Machine-learning estimates

Ti2CoAs (space group P63/mmc) by ML-DFT (r2SCAN) → ħω of the lowest plasmon 18 eV
IrVSi (space group Pnma) by ML-DFT (r2SCAN) → ħω of the lowest plasmon 23 eV
Bi₂SnMg (space group I-42d) by ML-r2SCAN+rVV10 → ħω of the lowest plasmon 13 eV
Ca₆Ni₃Sb₄P₈Rh₉ (space group P-4m2) by ML-DFT (r2SCAN) → ħω of the lowest plasmon 17 eV
Al₄MgPd₃Y₂ (space group P-4m2) by ML-DFT (r2SCAN) → ħω of the lowest plasmon 14 eV
Zr₁₀B₄Ir₅Rh₅ (space group Pm) by ML-DFT (r2SCAN) → ħω of the lowest plasmon 15 eV
Ni₂La₃As₄ (space group C2/m) by ML-DFT (r2SCAN) → ħω of the lowest plasmon 15 eV
LiPt₂Sc₂ (space group P4/mbm) by ML-DFT (r2SCAN) → ħω of the lowest plasmon 11 eV
BiMgSb (space group P2₁/m) by ML-r2SCAN+rVV10 → ħω of the lowest plasmon 14 eV
Co2NiPtN (space group P4/mmm) by ML-DFT (r2SCAN) → ħω of the lowest plasmon 16 eV
Si4Pt3Zn (space group Pmm2) by ML-DFT (r2SCAN) → ħω of the lowest plasmon 20 eV
Ru₂VNb₃ (space group Cmmm) by ML-DFT (r2SCAN) → ħω of the lowest plasmon 11 eV
Ca2Ti4In3Sn (space group P-4m2) by ML-DFT (r2SCAN) → ħω of the lowest plasmon 13 eV
Sn₂Au₂Pd (space group Pmm2) by ML-DFT (r2SCAN) → ħω of the lowest plasmon 12 eV
SeNiSb (space group R-3m) by ML-DFT (r2SCAN) → ħω of the lowest plasmon 18 eV
CrV₆Al₁₅Ti₆C₂₁ (space group P2/m) by ML-DFT (r2SCAN) → ħω of the lowest plasmon 19 eV